Neural-network predictions for possibly hypothetical materials

## BaAs2O6 [P63/mcm], O and As on each other's sites, charge: 0
ML-DFT (r2SCAN) results
formation energy of a close antisite pair: 11.00 eV